Wherever a method is named below, the value is a machine-learned estimate of what it would give, not a calculation or measurement. Some random noise has been added.

Going by surrogate HSE06, the pair binding energy (neutral charge states, negative if unbound) for a single Hf atom replacing Mo and an extra Nb atom on the monolayer on neighbouring sites in monolayer MoS2 should be 1.31 eV.
Here the defect binding energy (pair and separate parts all uncharged, positive means bound) for the 1NN complex of C on the O sublattice with S on the O sublattice in Y2O3 (Ia-3) is given by surrogate HSE06 as 1.9 eV.
Checked the surrogate HSE06 pairwise binding energy for an extra O atom between lattice sites in the first coordination shell of the O-on-S substitution in MoS2 (P63/mmc) (remark: all defects neutral) and got 0.2 eV.
System: a defect pair in GaN (P63mc) with Re occupying one Ga site next to the Ti-on-Ga substitution; functional: surrogate HSE06; defect-pair binding energy (all species neutral, positive for attraction): about 0.5 eV.
The value we adopt for the surrogate HSE06 pair binding energy of the Ba-on-Ga substitution and an interstitial F atom in adjacent positions in the InGaAs2 lattice (remark: all defects neutral) is 1.5 eV.
